Rough figures, taken from calculations and perturbed at random

When the N_i-N_i complex in wurtzite AlN is calculated with approximate HSE06, the +2/+1 level, VBM-referenced is 2.36 eV.

We ran approximate HSE06 on a complex of Ti at a site normally held by Hf and Ba substituting for Hf at nearest-neighbour separation in monoclinic HfO2 (P21/c) and found that its -2/-3 ionization level above the VBM is 4.77 eV.

When Sc occupying one Zr site next to N substituting for O in monoclinic ZrO2 is calculated with approximate HSE06, the +2/+1 level, VBM-referenced is 2.18 eV.

When the 1NN complex of Mg at a site normally held by Hf with the N_O substitutional defect in HfZrO4 (Pc) (an ordered alloy) is calculated with approximate HSE06, the transition level above valence band (-1/-3) is 2.59 eV.

When sodium substituting for zinc beside lithium at a zinc site in wurtzite ZnO is calculated with approximate HSE06, the transition level for -1/-2 relative to the VBM is 0.95 eV.

When F at an interstitial site paired with the N-on-O substitution at nearest-neighbour distance in cubic In2O3 is calculated with approximate HSE06 (remark: N_O–F_i(0) can rearrange into a lower defect; the host may rearrange around N_O–F_i(0); N_O–F_i can rearrange into a lower defect), the 0/-1 thermodynamic level (from VBM) is 2.09 eV.

When a complex of interstitial F and one Mg atom in place of a host Si atom at nearest-neighbour separation in 4H-SiC (P63mc) is calculated with approximate HSE06, the thermodynamic 0/-1 level above the valence band is 1.31 eV.

When a complex of sulfur at a silicon site and sulfur replacing a silicon atom in silicon is calculated with approximate HSE06, the ε(+2/+1) referenced to the valence band edge is 0.59 eV.

When the Li_Ga-S_N pair in wurtzite GaN is calculated with approximate HSE06, the transition level above valence band (0/-1) is 0.43 eV.

We ran approximate HSE06 on the F_O-H_i complex in α-Al2O3 (R-3c) (remark: a lower state of F_O–H_i(+3) may be missing) and found that its ε(+3/+2) referenced to the valence band edge is 0.46 eV.

We ran approximate HSE06 on C substituting for O as a nearest neighbour of substitutional Sn on the Ga site in β-Ga2O3 (remark: C_O–Sn_Ga(+5) may not be converged) and found that its +5/+1 charge-state transition energy above the VBM is 2.22 eV.

We ran approximate HSE06 on O on the N site beside O on the N site in h-BN (P63/mmc) and found that its +1/0 charge-state transition energy above the VBM is 3.95 eV.